Estimated by a model fitted to DFT

{"compound": "CuS₂(110)/Hf₅Ge₃(101̄1)", "method": "estimated r2SCAN+rVV10", "work of separation [J/m²]": 3.92}
{"compound": "Al(111) on top of CaMoO₄(001)", "method": "estimated r2SCAN+rVV10", "remark": "this method failed a lab check: a work of adhesion's change between two substrates", "work of separation [J/m²]": 0.8}
{"compound": "Pm-3m LaPd3(110) on Pnma Sr3SiO(100)", "method": "estimated r2SCAN+rVV10", "remark": "this method failed a lab check: work of separation", "work of separation [J/m²]": 2.02}
{"compound": "Pm-3m YMg(100) on F-43m SiGe(110)", "method": "estimated r2SCAN+rVV10", "remark": "this method failed a lab check: work of separation", "work of separation [J/m²]": 2.89}
{"compound": "Cmcm AgCuS(001) on P-3m1 SnSe2(0001)", "method": "estimated r2SCAN+rVV10", "work of separation [J/m²]": 0.48}
{"compound": "P63/mmc Zr3Al3C5(0001) on P63/mmc Co(10-11)", "method": "estimated r2SCAN+rVV10", "work of separation [J/m²]": 3.2}
{"compound": "LaPb₃(111)/Cu(111)", "method": "estimated r2SCAN+rVV10", "work of separation [J/m²]": 2.03}
{"compound": "Pmmn RuB2(001) on P6/mmm NbB2(10-11)", "method": "estimated r2SCAN+rVV10", "work of separation [J/m²]": 3.2}
{"compound": "Cr₂AlC(0001)/SrH₂(100)", "method": "estimated r2SCAN+rVV10", "remark": "this method failed a lab check: work of separation", "work of separation [J/m²]": 2.01}
{"compound": "NbIr(110)/TaGe₂(101̄0)", "method": "estimated r2SCAN+rVV10", "work of separation [J/m²]": 3.84}
{"compound": "Ca₃Ti₂O₇(110)/CaWO₄(001)", "method": "estimated r2SCAN+rVV10", "work of separation [J/m²]": 0.99}
{"compound": "SrS₂(112)/PtAs₂(100)", "method": "estimated r2SCAN+rVV10", "work of separation [J/m²]": 0.87}
{"compound": "V₃Sb(110)/Os(0001)", "method": "estimated r2SCAN+rVV10", "work of separation [J/m²]": 5.86}
{"compound": "CaAgP(101̄0)/Mg₂Sn(111)", "method": "estimated r2SCAN+rVV10", "work of separation [J/m²]": 1.35}
{"compound": "Bi₂Se₃(0001)/KYS₂(0001)", "method": "estimated r2SCAN+rVV10", "work of separation [J/m²]": 0.27}
{"compound": "Al(111)/β-W(111)", "method": "estimated r2SCAN+rVV10", "work of separation [J/m²]": 4.85}
{"compound": "Tl(0001) on top of baddeleyite-structured ZrO₂(111)", "method": "estimated r2SCAN+rVV10", "remark": "this method failed a lab check: a work of adhesion's change between two substrates", "work of separation [J/m²]": 0.46}
{"compound": "MgAu(110)/ScCl₃(0001)", "method": "estimated r2SCAN+rVV10", "remark": "this method failed a lab check: work of separation", "work of separation [J/m²]": 0.27}
{"compound": "LaRu₂(100)/ZnGeP₂(100)", "method": "estimated r2SCAN+rVV10", "remark": "this method failed a lab check: work of separation", "work of separation [J/m²]": 3.01}
{"compound": "Ac(100)/SrS₂(112)", "method": "estimated r2SCAN+rVV10", "remark": "this method failed a lab check: work of separation", "work of separation [J/m²]": 2.8}
{"compound": "Pm-3m CoAl(111) on Pmmn Cu3Al(021)", "method": "estimated r2SCAN+rVV10", "work of separation [J/m²]": 3.76}
{"compound": "Ta₂N(0001)/Mg(101̄0)", "method": "estimated r2SCAN+rVV10", "work of separation [J/m²]": 3.15}
{"compound": "MgO(100)/SrNiF₆(112̄0)", "method": "estimated r2SCAN+rVV10", "work of separation [J/m²]": 1}
{"compound": "TaB(010)/CdF₂(110)", "method": "estimated r2SCAN+rVV10", "remark": "this method failed a lab check: work of separation", "work of separation [J/m²]": 2.89}
{"compound": "Ba(110) on top of tetragonal zirconia-structured HfO₂(101)", "method": "estimated r2SCAN+rVV10", "remark": "this method failed a lab check: a work of adhesion's change between two substrates", "work of separation [J/m²]": 1.01}
{"compound": "Fm-3m PbS(110) on I4/mmm La2O2Te(103)", "method": "estimated r2SCAN+rVV10", "work of separation [J/m²]": 0.64}
{"compound": "AlAs(110)/Ca₃SiO(100)", "method": "estimated r2SCAN+rVV10", "work of separation [J/m²]": 1.28}
{"compound": "I4/mmm Pt2Si(112) on P63mc InN(11-20)", "method": "estimated r2SCAN+rVV10", "remark": "this method failed a lab check: work of separation", "work of separation [J/m²]": 2.07}
{"compound": "TmOI(001)/Sb₂S₃(100)", "method": "estimated r2SCAN+rVV10", "work of separation [J/m²]": 0.19}
{"compound": "CeO₂(110)/monoclinic Al₂O₃(100)", "method": "estimated r2SCAN+rVV10", "work of separation [J/m²]": 1.13}
{"compound": "monoclinic MoO₂(010)/CuAu₃(111)", "method": "estimated r2SCAN+rVV10", "work of separation [J/m²]": 1}
{"compound": "Fe₂B(001)/Ta₂AlC(0001)", "method": "estimated r2SCAN+rVV10", "work of separation [J/m²]": 5.58}